# Neural-network predictions for real and hypothetical materials (not calculations)

At the ML-r2SCAN+rVV10 with HSE06 band edges level, the LiBr(100)/BaSiO3(001) interface shows a VBM of LiBr relative to BaSiO3 of 0.85 eV.
According to ML-r2SCAN+rVV10 with HSE06 band edges, the Na2Se(111)/CuInSe2(101) interface has a VBM of Na2Se relative to CuInSe2 of -0.47 eV.
According to ML-r2SCAN+rVV10 with HSE06 band edges, the InN(10-10)/MoO3(100) interface, fit 2 has a VBM of InN relative to MoO3 of 2.29 eV.
At the ML-r2SCAN+rVV10 with HSE06 band edges level, the LiCl(100)/Dy2O3(110) interface (remark: 4f levels left out) shows a VBM of LiCl relative to Dy2O3 of -0.64 eV.
According to ML-r2SCAN+rVV10 with HSE06 band edges, the BaS(100)/ferroelectric orthorhombic ZrO2(100) interface has a VBM of BaS relative to ZrO2 of 2.02 eV.
According to ML-r2SCAN+rVV10 with HSE06 band edges, P63/mmc Zr2N2S(0001) on P21/m HfSe3(001) has a VBM of Zr2N2S relative to HfSe3 of 0.16 eV.
According to ML-r2SCAN+rVV10 with HSE06 band edges, the Cs2PtCl6(100)/Th3P4(100) interface has a VBM of Cs2PtCl6 relative to Th3P4 of -2.25 eV.
At the ML-r2SCAN+rVV10 with HSE06 band edges level, the KAuO2(011)/TmNiSb(110) interface (remark: 4f levels left out) shows a VBM of KAuO2 relative to TmNiSb of -2.11 eV.
At the ML-r2SCAN+rVV10 with HSE06 band edges level, the KBr(100)/CuInSe2(110) interface shows a VBM of KBr relative to CuInSe2 of -2.27 eV.
At the ML-r2SCAN+rVV10 with HSE06 band edges level, the HfO2(001) [Pbca]/Tm2O3(110) interface (remark: 4f levels left out) shows a VBM of HfO2 relative to Tm2O3 of -0.39 eV.
According to ML-r2SCAN+rVV10 with HSE06 band edges, the YOF(0001)/trigonal ZrO2(0001) interface has a VBM of YOF relative to ZrO2 of 0.71 eV.
At the ML-r2SCAN+rVV10 with HSE06 band edges level, the ZnSiN2(010)/InGaSb2(100) [zincblende (110)] interface shows a VBM of ZnSiN2 relative to InGaSb2 of -2.30 eV.
According to ML-r2SCAN+rVV10 with HSE06 band edges, the GeSb2Te4(0001)/Sr4As2O(001) interface has a VBM of GeSb2Te4 relative to Sr4As2O of 0.13 eV.
According to ML-r2SCAN+rVV10 with HSE06 band edges, the CaO(100)/PtGeSe(010) interface has a VBM of CaO relative to PtGeSe of -0.20 eV.
According to ML-r2SCAN+rVV10 with HSE06 band edges, the FeAs2(010)/Na2S(110) interface has a VBM of FeAs2 relative to Na2S of 1.50 eV.
According to ML-r2SCAN+rVV10 with HSE06 band edges, the KF(100)/ZnRh2O4(100) interface has a VBM of KF relative to ZnRh2O4 of -2.88 eV.